# Approximate values from a learned model for known or invented materials (not first-principles results)

We ran ML-r²SCAN+rVV10 on the YVO4 (110) (zircon structure)–Sb (0001) interface (remark: this method failed a lab check) and found that its work of separation is 0.26 J/m². We ran ML-r²SCAN+rVV10 with HSE06 band edges on cubic HfN (100) on top of cubic Y2Ti2O7 (100) (remark: this method failed a lab check) and found that its electron barrier is 0.44 eV. When a ReO3 contact to N-terminated diamond (111) is calculated with ML-r²SCAN with HSE06 band edges (remark: this method failed a lab check), the electron barrier is 2.36 eV. We ran ML-r2SCAN on the niobium ruthenium germanide NbRuGe2 in I-4m2 and found that its plasma frequency is 3.52 eV. We ran ML-r2SCAN on the (100) surface of cobalt beryllium boride Co3Be2B in Cmcm and found that its work function is 4.69 eV. We ran ML-HSE06+SOC on GaAs/Hg0.25Mg0.75S on InP(110) (remark: this method failed a lab check) and found that its electron barrier from the first layer into the second is 0.26 eV. We ran ML-RPBE on the (001) surface of hafnium magnesium nitride HfMg2N in P4/nmm and found that its adsorption energy of H by RPBE is -0.09 eV. When the cesium rubidium iridium chloride Cs2RbIrCl6 in P4/mmm is calculated with ML-r²SCAN+U+rVV10, the predicted band gap is 2.04 eV. We ran ML-HSE06 on a nitrogen-for-sulfur substitution (N_S) in Mg4Zn4TeS7 in F-43m (remark: further charges may be stable) and found that its transition level above valence band (0/-1) is 0.41 eV. We ran ML-r2SCAN on ZnBi3GaAl2O10 in C2/c and found that its bulk modulus is 104 GPa. We ran ML-RPBE on the (114) surface of Sr-Ca-La-Pd compound Sr6Ca5La6Pd5 in I4/mmm and found that its adsorption energy of H by RPBE is -0.73 eV. When interstitial copper (Cu_i) in In2O(PO4) in P-1 is calculated with ML-HSE06 (remark: further charges may be stable), the transition level above valence band (+1/0) is 2.98 eV.